These calculated values have been blurred a little, so none is exact.

Result for the Y_Ge-Y_Ge associate in α-quartz GeO₂ (remark: Y_Ge can rearrange into a lower defect; the host may rearrange around Y_Ge(+2); a lower state of Y_Ge(+2) may be missing), approximate HSE06 level, binding energy (positive if they attract) (Fermi level at the host's own trapped hole's level): -0.3 eV.
The approximate HSE06 number for the binding energy (positive if they attract) (Sb_Si(+1) + H_i(+1) → Sb_Si–H_i(+2)) of the Hᵢ-Sb_Si associate in diamond cubic Si (Fd3̄m) is -0.4 eV.
For Cl on O's site next to F on O's site in monoclinic ZrO2 (P21/c), the binding energy (positive if they attract) (Cl_O(0) + F_O(0) → Cl_O–F_O(0)) expected from approximate PBE0 is 0.5 eV.
Approximate HSE06 | the Sr_Hf-C_O associate in monoclinic ordered Hf₀.₅Zr₀.₅O₂ (Pc, long-range-ordered alloy) | binding energy (positive if they attract) (C_O(+2) + Sr_Hf(-2) → C_O–Sr_Hf(0)) | 1.26 eV
According to approximate HSE06, the binding energy (positive if they attract) (Fermi level at mid-gap) for the Se_Si-Bi_Si associate in diamond cubic Si equals 0.46 eV.
Question: For the Oᵢ-Fᵢ associate in zinc blende Si₀.₅Ge₀.₅ (long-range-ordered alloy) (remark: F_i can rearrange into a lower defect), what is the binding energy (positive if they attract) (Fermi level at mid-gap) in approximate HSE06? Answer: about 0.4 eV.
Our approximate HSE06 estimate of the binding energy (positive if they attract) (S_C(0) + Si_C(0) → S_C–Si_C(0)) for the Si_C-S_C associate in 4H-SiC is -0.17 eV.
According to approximate PBE0, the binding energy (positive if they attract) (C_O(-1) + Cu_i(+1) → C_O–Cu_i(0)) for the Cuᵢ-C_O associate in monoclinic HfO₂ (P2₁/c) (remark: a level of C_O–Cu_i may be missing) equals 1.50 eV.
For the binding energy (positive if they attract) (Ga_Zr(-1) + Ti_Zr(0) → Ga_Zr–Ti_Zr(-1)) of the Ti_Zr-Ga_Zr associate in baddeleyite (ZrO₂), approximate HSE06 yields 0.42 eV.
At the approximate HSE06 level, the binding energy (positive if they attract) (Au_Si(0) + Na_i(+1) → Au_Si–Na_i(+1)) for the Naᵢ-Au_Si associate in Si-I is about 0.1 eV.
With exchange and correlation described by approximate HSE06, the binding energy (positive if they attract) (N_O(+5) + Y_Hf(-1) → N_O–Y_Hf(+4)) for the Y_Hf-N_O associate in monoclinic ordered Hf₀.₅Zr₀.₅O₂ (Pc, long-range-ordered alloy) (remark: the host may rearrange around N_O–Y_Hf(+4); N_O–Y_Hf(+4) may not be converged; the host may rearrange around N_O(+5); N_O(+5) may not be converged) is about 1.2 eV.
